Surrogate-model predictions

When Ti on Zr's site next to interstitial Co in HfZrO4 in Pc (an ordered alloy) is calculated with surrogate HSE06 (remark: shallow levels aren't counted), the transition level above valence band (+3/+2) is 1.64 eV.
We ran surrogate HSE06 on the complex formed by a P-for-S substitution and O at an interstitial site in molybdenite (MoS₂) in P6₃/mmc, no. 194 (remark: shallow levels aren't counted) and found that its transition level above valence band (0/-1) is 0.19 eV.
When F on As's site next to a vacancy of As in cubic BAs in F-43m is calculated with estimated HSE06 (remark: shallow levels aren't counted), the transition level above valence band (0/-1) is 1.25 eV.
When the complex formed by a Bi-for-Si substitution and O at an interstitial site in 4H-SiC in P6₃mc, no. 186 is calculated with ML-predicted HSE06 (remark: shallow levels aren't counted), the transition level above valence band (-1/-3) is 3.1 eV.